Task: estimate the ML-r²SCAN result for Al5Ga in C2/m.
Answer: predicted band gap with spin-orbit coupling 0.00 eV

Task: estimate the ML-r²SCAN+rVV10 result for H$_{4}$Si$_{2}$C$_{2}$OF$_{2}$ in Imm2, no. 44.
Answer: predicted least direct gap 5.39 eV

Q: What does ML-r²SCAN give for Ca$_{3}$Mg$_{2}$In$_{2}$ in R$\bar{3}$, no. 148?
A: The sunlight absorbed by an opaque piece is 36.4 %.

Task: estimate the ML-r²SCAN result for BaPt$_{2}$Si$_{2}$ in Fddd, no. 70.
Answer: interband ε2 (1 eV) 29.0

Task: estimate the ML-r²SCAN+rVV10 result for Y$_{6}$P$_{2}$Te$_{3}$Se in C2/m, no. 12.
Answer: interband ε2 (1.5 eV) 6.7

Task: estimate the ML-r²SCAN result for Cu2InBi3 in Cc.
Answer: states at the Fermi level 0.359 per eV per atom

Task: estimate the ML-r²SCAN result for the (11$\bar{1}$) surface of Lu$_{3}$O$_{4}$ in C2/m, no. 12.
Answer: filled surface states above valence top 0.177 eV

Task: estimate the ML-r²SCAN result for Au$_{5}$Mo$_{3}$ in Pmma, no. 51.
Answer: longitudinal sound speed 3.92 km/s